Neural-network predictions for known or invented materials (not first-principles results)

Ti<sub>5</sub>NbC<sub>4</sub> in C2/m, neutral Nb vacancy (V<sub>Nb</sub>), Nb-rich by ML-DFT-r2SCAN => formation energy 4.99 eV
a-Sn<sub>7</sub>C<sub>93</sub> (2.207 g/cc) by ML-r²SCAN+rVV10 (remark: a learned potential made the glass) => Young's modulus 226 GPa
K<sub>2</sub>ReF<sub>6</sub> (dipotassium hexafluororhenate) in P-3m1, K vacancy (V<sub>K</sub>), in the growth that favours it most by ML-r²SCAN+rVV10 with HSE06 band edges (remark: further charges may be stable) => formation energy with Fermi level in mid gap -0.16 eV
1L gallium(II) sulfide/zirconium silicon telluride interface by ML-r²SCAN+rVV10 => unrelaxed work of separation 0.24 J/m²
LaYMgO<sub>4</sub>(0 0 1) slab in P2<sub>1</sub>/c by ML-r²SCAN+rVV10 => ionization potential 5.54 eV
indium arsenide/Al<sub>0.75</sub>In<sub>0.25</sub>Sb interface, coherently strained to (001)-oriented GaSb by ML-HSE06 + SOC (remark: this method failed a lab check) => electron barrier from the first layer into the second 1.39 eV
CaGdHg<sub>2</sub> in Fm-3m by ML-r²SCAN+rVV10 => plasma frequency 4.75 eV
a-Sb<sub>27</sub>Se<sub>69</sub>S<sub>4</sub> by ML-r²SCAN+rVV10 (remark: a learned potential made the glass) => formation energy -0.07 eV/atom